Surrogate-model predictions

[estimated hybrid DFT (HSE06)] monoclinic hafnium dioxide, N–Y complex (N_i–Y_Hf) (remark: shallow levels aren't counted): transition level above valence band (0/-1) = 2.82 eV
[surrogate hybrid DFT (HSE06)] HfZrO4 in Pc, Ta on Hf's site next to W on Hf's site, an ordered alloy (remark: shallow levels aren't counted): transition level above valence band (-4/-5) = 5.39 eV
[ML-estimated hybrid DFT (HSE06)] 2H-molybdenum(IV) sulfide in P63/mmc, No. 194, C–Sn complex (C_i–Sn_Mo) (remark: shallow levels aren't counted): transition level above valence band (0/-1) = 1.2 eV
[estimated hybrid DFT (HSE06)] wurtzite aluminum nitride in P63mc, No. 186, vanadium interstitial defect neighboring a Ge-on-Al substitution (remark: shallow levels aren't counted): transition level above valence band (-1/-2) = 5.54 eV
[estimated hybrid DFT (HSE06)] zinc-blende cadmium telluride, Na–C complex (Na_Cd–C_Te) (remark: shallow levels aren't counted): transition level above valence band (+1/-1) = 0.31 eV
[surrogate hybrid DFT (HSE06)] 4H-silicon carbide, Mn–S complex (Mn_i–S_C) (remark: shallow levels aren't counted): transition level above valence band (+2/+1) = 1.6 eV
[ML-predicted hybrid DFT (HSE06)] β-gallia, Be–Fe complex (Be_i–Fe_Ga) (remark: shallow levels aren't counted): transition level above valence band (+2/+1) = 2.47 eV
[surrogate hybrid DFT (HSE06)] monoclinic zirconium oxide in P21/c, No. 14, F–B complex (F_O–B_Zr) (remark: shallow levels aren't counted): transition level above valence band (0/-1) = 4.94 eV